Output of a DFT surrogate (not first-principles results):

| Formula | Theory | Remark | ΔE_form [eV/atom] |
|---|---|---|---|
| a-As-Se-S-Ge (41 at.% Se, 10 at.% S and 7 at.% Ge, balance As) | ML-r2SCAN+D3 | a learned potential made the glass | -0.04 |
| a-Se-As-Ge (11 at.% As and 9 at.% Ge, balance Se) | ML-r2SCAN+D3 | a learned potential made the glass | -0.02 |
| a-Se-Ga-Si (22 at.% Ga and 13 at.% Si, balance Se) | ML-r2SCAN+D3 | a learned potential made the glass | -0.47 |
| amorphous silicon yttrium strontium oxide (Si0.63Y0.29Sr0.08O1.775) | ML-r²SCAN | a learned potential made the glass | -3.22 |
| a-Se-Ge-Si (31 at.% Ge and 12 at.% Si, balance Se) | ML-r2SCAN+D3 | a learned potential made the glass | -0.23 |
| amorphous Si76Al20Sr4 oxynitride with 37% N | ML-r²SCAN | a learned potential made the glass | -2.19 |
| amorphous aluminum silicon lanthanum oxide (Al0.51Si0.36La0.13O1.68) | ML-r²SCAN | a learned potential made the glass | -3.14 |
| a-S-Ge-As (33 at.% Ge and 9 at.% As, balance S) | ML-r2SCAN+D3 | a learned potential made the glass | -0.22 |
| amorphous silicon lanthanum tantalum yttrium oxide (Si0.46La0.3Ta0.19Y0.05O1.92) | ML-r²SCAN | a learned potential made the glass | -3.23 |
| a-Al20.6Si15.6La4.9O37.7N21.2 | ML-r²SCAN | a learned potential made the glass | -2.41 |
| a-Te-Sb-Ge (21 at.% Sb and 16 at.% Ge, balance Te) | ML-r2SCAN+D3 | a learned potential made the glass | 0.02 |
| amorphous As43S57 | ML-r2SCAN+D3 | a learned potential made the glass | -0.05 |
| amorphous yttrium aluminum silicon lanthanum oxide (Y0.51Al0.36Si0.08La0.05O1.54) | ML-r²SCAN | a learned potential made the glass | -3.47 |
| a-As-S (46 at.% S, balance As) | ML-r2SCAN+D3 | a learned potential made the glass | -0.01 |
| a-S-Ge-Ga (20 at.% Ge and 14 at.% Ga, balance S) | ML-r2SCAN+D3 | a learned potential made the glass | -0.38 |
| a-Te-Ge-Ga-Sb (26 at.% Ge, 20 at.% Ga and 9 at.% Sb, balance Te) | ML-r2SCAN+D3 | a learned potential made the glass | -0.08 |
| amorphous Si39Sr34Al27 oxide | ML-r²SCAN | a learned potential made the glass | -3.16 |
| amorphous As37Zn30Sc29Mg4 oxynitride with 13% N | ML-r²SCAN | a learned potential made the glass | -2.27 |
| amorphous silicon aluminum tantalum oxide (Si0.69Al0.23Ta0.08O1.925) | ML-r²SCAN | a learned potential made the glass | -2.94 |
| amorphous As56Al31Y13 oxynitride with 6% N | ML-r²SCAN | a learned potential made the glass | -2.44 |
| amorphous Al74Si18Tm8 oxide | ML-r²SCAN | a learned potential made the glass | -3.09 |
| a-As-Se-Si-Te (18 at.% Se, 13 at.% Si and 12 at.% Te, balance As) | ML-r2SCAN+D3 | a learned potential made the glass | 0.01 |
| a-Si16.5Sc11Ta7.7Al1.5O48.9N14.6 | ML-r²SCAN | a learned potential made the glass | -2.66 |
| a-Te-Si-As (16 at.% Si and 8 at.% As, balance Te) | ML-r2SCAN+D3 | a learned potential made the glass | 0.07 |